Estimates, from a fitted model

Columns: ML-estimated bulk modulus [GPa]; ML-estimated total thermal conductivity [W/m·K]; ML-estimated volume per atom [Å³ per atom]; ML-estimated Debye temperature θ_D [kelvin]; ML-estimated Young's modulus [GPa]
Sm7Ir3: 66 2.37 26.4 180 59
TbZnPO$_{0.52}$Te$_{0.48}$: 79 2.23 20.3 290 100
Au$_{0.01}$Yb$_{0.99}$: 16.7 1.49 41.3 110 23
CaB$_2$Br$_8$: 11.4 0.87 30.5 130 14
K$_2$SrTi$_2$O$_6$: 88 1.96 14.40 430 120
Al$_{12}$Na$_2$Ba$_3$I$_2$O$_{27}$: 86 2.01 14.25 440 100
TmH: 71 23.5 15.36 290 110
SrZrF$_6$ (strontium hexafluorozirconate): 40.7 2.17 16.00 300 57
Zn0.1632Mn0.7968Cu0.03Pb0.01CO3: 108 3.35 10.53 480 110
Sr(OH)$_2$ (strontium hydroxide): 31.8 8.1 11.96 340 48
LaGe$_3$: 67 18.0 21.6 290 100
CoAsO4 [I-4]: 35.9 7.2 12.93 340 64
Sn0.04Tl0.96: 32.8 22.4 28.6 83 18
Hf$_{0.7}$Zr$_{0.3}$O$_2$: 187 5.1 11.57 500 260
MnSiP$_2$ (manganese silicon phosphide): 83 12.5 18.42 420 110
V$_{0.2425}$Nb$_{0.7275}$Sb$_2$: 105 2.90 21.9 310 160